Estimates for ideal, clean interfaces

{"compound": "strontium nitride iodide (10-14) [R-3m] with a Zr5Al3C(10-11) [P63/mcm] overlayer", "method": "surrogate r2SCAN+rVV10", "remark": "this method failed a lab check: work of separation", "separation work [J/m^2]": 1.58}
{"compound": "nickel nitride (0001) [P6322] with a silver(111) [Fm-3m] overlayer", "method": "surrogate r2SCAN+rVV10", "separation work [J/m^2]": 2.97}
{"compound": "I4/mcm Co2B(110) on Pm-3n V3Sb(100)", "method": "surrogate r2SCAN+rVV10", "separation work [J/m^2]": 5.02}
{"compound": "P63/mmc Pt2Si3(0001) on Im-3m Mo(111)", "method": "surrogate r2SCAN+rVV10", "separation work [J/m^2]": 4.46}
{"compound": "lead(111)/Y-terminated yttrium diboride (0001) (aluminium diboride structure)", "method": "surrogate r2SCAN+rVV10", "remark": "this method has passed no lab check, and failed one on pairs that react", "ideal work of separation (W_sep) [J/m^2]": 1.77}
{"compound": "HfMo2(100) [Fd-3m] with a titanium(0001) [P63/mmc] overlayer", "method": "surrogate r2SCAN+rVV10", "separation work [J/m^2]": 5.06}
{"compound": "aluminum tantalate (010) [Pbcn] with a ruthenium(10-10) [P63/mmc] overlayer", "method": "surrogate r2SCAN+rVV10", "remark": "this method failed a lab check: work of separation", "separation work [J/m^2]": 1.7}
{"compound": "I4/mmm Ca4As2O(101) on P-3m1 SrMg2As2(0001)", "method": "surrogate r2SCAN+rVV10", "separation work [J/m^2]": 1.08}
{"compound": "titanium dioxide (100) [P42/mnm] with an indium monotelluride (110) [Fm-3m] overlayer", "method": "surrogate r2SCAN+rVV10", "remark": "this method failed a lab check: work of separation", "separation work [J/m^2]": 0.51}
{"compound": "ThNiSn(110) [F-43m] with an antimony trisulfide (100) [Pnma] overlayer", "method": "surrogate r2SCAN+rVV10", "separation work [J/m^2]": 1.86}
{"compound": "C2/m Pt3Si(110) on P4/mbm Nb3B2(100)", "method": "surrogate r2SCAN+rVV10", "separation work [J/m^2]": 4.41}
{"compound": "nickel carbide (10-14) [R-3c] with a niobium diarsenide (20-1) [C2/m] overlayer", "method": "surrogate r2SCAN+rVV10", "separation work [J/m^2]": 3.33}
{"compound": "magnesium cyanamide (01-12) [R-3m] with a beryllium(0001) [P63/mmc] overlayer", "method": "surrogate r2SCAN+rVV10", "remark": "this method failed a lab check: work of separation", "separation work [J/m^2]": 0.48}
{"compound": "SrAg5(10-10) [P6/mmm] with a NbIr3(111) [Pm-3m] overlayer", "method": "surrogate r2SCAN+rVV10", "separation work [J/m^2]": 2.69}
{"compound": "Fm-3m NbN(100) on Fm-3m Pd(100)", "method": "surrogate r2SCAN+rVV10", "separation work [J/m^2]": 3.11}
{"compound": "ditellurium pentoxide (10-1) [P21] with a molybdenum ditelluride (0001) [P63/mmc] overlayer", "method": "surrogate r2SCAN+rVV10", "separation work [J/m^2]": 0.27}
{"compound": "SrGeTeO6(0001) [P312] with a CoSn(0001) [P6/mmm] overlayer", "method": "surrogate r2SCAN+rVV10", "remark": "this method failed a lab check: work of separation", "separation work [J/m^2]": 0.63}
{"compound": "vanadium aluminum carbide (0001) [P63/mmc] with a Ti3Ge(101) [I-4] overlayer", "method": "surrogate r2SCAN+rVV10", "separation work [J/m^2]": 4.36}
{"compound": "KLaO2(10-14) [R-3m] with a Fe3Al2Si4(021) [Cmcm] overlayer", "method": "surrogate r2SCAN+rVV10", "remark": "this method failed a lab check: work of separation", "separation work [J/m^2]": 1.3}
{"compound": "Cmcm Hf3AlN(001) on I41/amd YSi2(001)", "method": "surrogate r2SCAN+rVV10", "separation work [J/m^2]": 3.03}
{"compound": "SrGa4(112) [I4/mmm] with a Ti8C5(01-12) [R-3m] overlayer", "method": "surrogate r2SCAN+rVV10", "separation work [J/m^2]": 2.44}
{"compound": "Pm-3m YPt3(100) on Fm-3m Ag(111)", "method": "surrogate r2SCAN+rVV10", "separation work [J/m^2]": 2.89}
{"compound": "P63/mmc Ti(0001) on Pm-3m NbO(100)", "method": "surrogate r2SCAN+rVV10", "separation work [J/m^2]": 4.36}
{"compound": "Pm-3m PdCu3(100) on Fm-3m TiC(100)", "method": "surrogate r2SCAN+rVV10", "separation work [J/m^2]": 2.71}